Estimates, from a fitted model

For each compound: ML-estimated stiffness coefficient C11 [GPa]; ML-estimated ΔH_f [eV per atom]
Zr<sub>5</sub>Sn<sub>4</sub>Al: 200 -0.69
YbInO<sub>4</sub>: 280 -2.41
CdGa<sub>2</sub>I<sub>8</sub>: 22 -0.63
TlInO2: 140 -1.37
Cr<sub>4</sub>MnP<sub>2</sub>O<sub>12</sub>: 260 -2.44
SrMg<sub>4</sub>MnAg: 68 -0.09
YbGe3 (Pm-3m): 130 -0.45
SrMgC<sub>2</sub>O<sub>6</sub>: 190 -2.43
CsCdH3: 33 -0.15
AlS (P6<sub>3</sub>/mmc, No. 194): 130 -1.24
SeAl: 100 -0.98
Cu<sub>2</sub>Sn (Fm-3m, No. 225): 140 -0.04
Pt<sub>0.12</sub>Ir<sub>0.88</sub>: 527 0.03
LiRbSeO<sub>4</sub> (P6<sub>3</sub>, No. 173): 50 -1.66
Mo3Sb6.7Te0.3: 180 -0.10
HfO: 400 -2.80
KCaF3: 110 -3.74
Ti<sub>0.4</sub>Hf<sub>0.6</sub>N<sub>0.93</sub>: 560 -1.90
CsAg<sub>2</sub>HgI<sub>5</sub>: 22 -0.64
LiCaH3: 110 -0.59
HoNi2Au2C: 220 -0.33
Cs<sub>2</sub>Li<sub>2</sub>BiCl<sub>7</sub>: 32 -1.78
ZrC<sub>2</sub> (P6<sub>2</sub>22, No. 180): 380 -0.42
EuCd: 55 -0.40